At the ML-r2SCAN+rVV10 with HSE06 band edges level, a silicon dopant on an indium site in InGa2Sb3 (Cc, No. 9) (remark: further charges may be stable) shows an ε(+/0) − E_v of 0.66 eV.